The numbers that follow are not calculations or measurements: all are machine-learned estimates of what the specified method would give. Some random noise has been added.

We consider ZrRh₃ on Ge(110) with substitutional tin on the Ge site at the interface (remark: an idealized interface), for which the surrogate DFT-r2SCAN segregation energy (final minus initial energy as the dopant leaves the semiconductor interior for the best interface site) is -0.3 eV.
The surrogate DFT-HSE06 data give the total binding energy (energy released on assembling the neutral cluster from isolated neutral defects) for the BeIn2V complex in diamond-cubic Ge (Fd-3m) as 2.82 eV.
With the surrogate DFT-HSE06 functional, the binding energy (positive if they attract) (between neutral defects) for interstitial Au next to interstitial Sc in cubic BAs (F-43m) works out to 2.15 eV.
Using surrogate DFT-r2SCAN, we find that the segregation energy for interstitial nitrogen at the buried interface of ScAs (rock salt)-covered Si(001) (remark: an idealized interface) is -1.8 eV.
The binding energy (positive = bound) for neutral defects for the Be–Ag complex (Be_{Si}–Agᵢ) in zinc-blende SiGe (F4̄3m, ordered arrangement of the alloy atoms), according to surrogate DFT-HSE06, is 2.1 eV.
The surrogate DFT-r2SCAN relaxed work of separation for Mo-terminated Mo₂B(001) coated with Mo(110), with hydrogen at a coverage of 0.11 ML at the boundary (remark: not checked against measurements) is 4.9 J m⁻².
We consider the Rh(111)/Li₂CO₃(001) stack with an amount of fluorine equivalent to 0.62 ML between the layers (remark: this method failed a lab check: a work of adhesion's change between two substrates), for which the surrogate r²SCAN+rVV10 relaxed work of separation (impurity left on the energetically preferred surface) is 0.6 J m⁻².
With surrogate DFT-HSE06, the neutral complex binding energy for one niobium atom adsorbed on the sheet directly beside arsenic on the Mo sublattice in 1L MoTe₂ is about 3.17 eV.
The surrogate DFT-HSE06 value of the association energy for neutral pair from neutral constituents (isolated defects minus complex) for the iron-oxygen pair (Feᵢ–Oᵢ) in zinc-blende BAs is 1.1 eV.
Next is the indium–vacancy complex (In_{La}–v_{O}) in hexagonal lanthanum sesquioxide (P-3m1), where surrogate DFT-HSE06 puts the association energy for neutral defects (> 0 is attractive) at about 1.3 eV.
Surrogate DFT-HSE06 puts the binding energy E<sub>b</sub> (neutral pair from neutral constituents, energy cost of separating the pair) for a Na–S defect pair (Na<sub>Zn</sub>–S<sub>O</sub>) in zinc oxide (ZnO) at -0.1 eV.
We consider the (B(Ge) + F(Ge)) complex in zinc-blende SiGe (F-43m, no. 216, an ordered alloy), for which the surrogate DFT-HSE06 complex binding energy (positive means attraction) for neutral pair from neutral constituents is 1.0 eV.
This section concerns Na on Si's site next to interstitial N in HfSiO4 (I41/amd), whose binding energy (neutral pair from neutral constituents, energy cost of separating the pair) in surrogate DFT-HSE06 is 4.8 eV.
Question: For Ni₂Si(210) covered first with an amount of chlorine equivalent to 0.77 ML and then with NiAl(110) (remark: this method has passed no lab check, and failed one on pairs that react), what is the relaxed interfacial work of separation in surrogate r²SCAN+rVV10? Answer: about 1.3 J m⁻².
This section concerns the In-C pair (In_Be–C_Be) in bromellite (BeO), whose binding energy of the complex (neutral defects, positive if bound) in surrogate DFT-HSE06 is 0.1 eV.
With the surrogate DFT-HSE06 functional, the binding energy (positive if they attract) (between neutral defects) for N on C's site next to interstitial Co in 4H-SiC (P63mc) works out to 1.8 eV.
Note that the surrogate DFT-r2SCAN dopant segregation energy (positive if the dopant prefers the semiconductor interior to every interface site) for copper at an interstitial site placed at the Ta₂AlC-on-Si(111) interface (remark: an idealized interface) is -1.41 eV.
Surrogate DFT-HSE06 | Cu replacing Al neighboring a missing Al atom in zinc-blende aluminium arsenide (F$\bar{4}$3m, no. 216) | binding energy (positive if they attract) (between neutral defects) | 0.7 eV
